Within ML-r²SCAN+rVV10, 1L PbI$_{2}$ in contact with Au(111) is found to have a unrelaxed work of separation of 0.4 J/m². 1L SnSe in contact with TiSe$_{2}$ was studied in ML-r²SCAN+rVV10, where its unrelaxed work of separation equals 0.4 J/m². 1L SnO in contact with VSe$_{2}$ was studied in ML-r²SCAN+rVV10, where its unrelaxed work of separation equals 0.2 J/m². Within ML-r²SCAN+rVV10, 1L SnS in contact with TiTe$_{2}$ is found to have a unrelaxed work of separation of 0.3 J/m².